# Predictions of a model fitted to DFT for real and hypothetical materials (not first-principles results)

SnPdW2 (Pmm2), (102) surface
functional: ML-DFT (PBEsol)
surface energy per unit area: 1.91 J m-2

RhSn4 (P3121)
functional: ML-DFT (r2SCAN)
unscreened plasma frequency: 2.30 eV